{"formula": "BaCu2Al3", "sg": "P6/mmm", "case": "(10-16)-oriented surface", "xc": "ML-r2SCAN+rVV10", "work function [eV]": 3.3}
{"formula": "Sr7Nb(BO3)6", "sg": "R-3", "case": "(10-11)-oriented surface, from the bulk band edges", "xc": "ML-r2SCAN", "ionization potential [eV]": 3.1}
{"formula": "Zn2ZrS4", "sg": "I-4", "case": "substitutional Ta impurity at the Zr site", "xc": "ML-r2SCAN+rVV10 with HSE06 band edges", "remark": "further charges may be stable", "transition level above valence band (+1/0) [eV]": 2.0}
{"formula": "ScTaO4", "sg": "C2/c", "case": "neutral Ta vacancy, Ta-rich", "xc": "ML-r2SCAN", "defect formation energy [eV]": 15.1}
{"formula": "Y6Bi3Te2C", "sg": "R-3m", "xc": "ML-r2SCAN", "estimated band gap [eV]": 0.0}
{"formula": "ThMgNi4B4", "sg": "Fddd", "xc": "ML-r2SCAN", "energy of formation [eV per atom]": -0.4}
{"formula": "Ba6U2Cu7Si16Pt3", "sg": "P42/mmc", "xc": "ML-r2SCAN", "energy of formation [eV per atom]": -0.5}
{"formula": "ZrO2", "sg": "P21/c", "case": "(100)-oriented surface, from the bulk band edges", "xc": "ML-HSE06", "ionization potential [eV]": 8.4}
{"formula": "NaNbO3/SrTiO3 heterostructure, pseudomorphic on BaTiO3(001)", "xc": "an ML model of a dielectric-dependent hybrid + SOC", "remark": "this method failed a lab check", "hole barrier from the first layer into the second [eV]": -0.2}
{"formula": "93La2O3-7Nb2O5 glass (mol%)", "xc": "ML-r2SCAN+rVV10", "remark": "a learned potential made the glass", "Young's modulus [GPa]": 78}
{"formula": "film of hexagonal Ti(10-11) on rhombohedral GeSb2Te4(0001)", "xc": "ML-r2SCAN+rVV10 with HSE06 band edges", "remark": "this method failed a lab check", "electron barrier [eV]": 0.0}
{"formula": "Pd/GaSb(001) interface", "xc": "ML-r2SCAN", "interface energy [J/m²]": -2.1}
{"formula": "Mg2SiSe4", "sg": "C2221", "xc": "ML-HSE06", "estimated band gap [eV]": 3.2}
{"formula": "MgY/Ge(111) interface", "xc": "ML-r2SCAN with HSE06 band edges", "remark": "this method failed a lab check", "electron barrier [eV]": 0.4}
{"formula": "crystalline Ni3Ru/amorphous HfO2, interfacial oxygen 4.5 nm⁻²", "xc": "ML-r2SCAN", "remark": "a learned potential made the glass; this method failed a lab check", "effective work function [eV]": 5.3}
{"formula": "LiPO2", "sg": "R3m", "xc": "ML-r2SCAN", "remark": "without LO-TO splitting", "top optical phonon [cm⁻¹]": 988}
{"formula": "Sc5InO3", "sg": "P3m1", "xc": "ML-r2SCAN", "bulk modulus [GPa]": 115}
{"formula": "Y2BiSb2", "sg": "R-3m", "xc": "ML-r2SCAN+rVV10", "estimated band gap [eV]": 0.0}
{"formula": "Zn3InSi4Sn4As4", "sg": "P-1", "xc": "ML-r2SCAN+rVV10", "remark": "without LO-TO splitting", "top optical phonon [cm⁻¹]": 396}
{"formula": "Ru(10-11)/ML Bi2Te3 junction", "xc": "ML-r2SCAN+rVV10", "unrelaxed work of separation [J/m²]": 3.0}
{"formula": "β-Al1.25In0.25Ga0.5O3/β-(Al0.375Ga0.625)2O3 heterostructure, pseudomorphic on β-Al0.5In0.25Ga1.25O3(010)", "xc": "an ML model of a dielectric-dependent hybrid + SOC", "remark": "this method failed a lab check", "hole barrier from the first layer into the second [eV]": -0.2}
{"formula": "R-3m RbHoO2(0001) on I41/amd TaBO4(100)", "xc": "ML-r2SCAN+rVV10 with HSE06 band edges", "remark": "4f levels left out", "valence offset (film less substrate) [eV]": 4.1}
{"formula": "Nb3Ni3Cu2", "sg": "Cmcm", "xc": "ML-r2SCAN", "bulk modulus [GPa]": 199}
{"formula": "LaMgAsO", "sg": "P4/nmm", "case": "(110)-oriented surface", "xc": "ML-RPBE", "adsorption energy of S by RPBE [eV]": -0.7}
{"formula": "tetragonal FePt(001) on a body-centered cubic Nb(100) substrate, lattice match 4", "xc": "ML-r2SCAN+rVV10", "remark": "this method failed a lab check", "work of separation [J/m²]": 4.7}
{"formula": "K2Sc2SnS6", "sg": "C2/m", "xc": "ML-r2SCAN+rVV10", "hole mass [m_e]": 0.9}
{"formula": "Hf4C3O", "sg": "Pm-3m", "xc": "ML-PBEsol", "bulk modulus [GPa]": 252}
{"formula": "MgBeNiF6", "sg": "R3", "xc": "ML-HSE06", "electronic permittivity": 2.0}
{"formula": "LaInOSe2", "sg": "P4/nmm", "xc": "ML-r2SCAN", "energy of formation [eV per atom]": -2.0}
{"formula": "LiAg2Pt", "sg": "Fm-3m", "xc": "ML-PBEsol", "estimated band gap [eV]": 0.0}
{"formula": "Pb3As2S6", "sg": "R-3m", "xc": "ML-optB86b-vdW", "energy of formation [eV per atom]": -0.4}
{"formula": "Li5Tl2GaBr7Cl", "sg": "P-1", "xc": "ML-r2SCAN+rVV10", "mean electron mass [electron masses]": 0.7}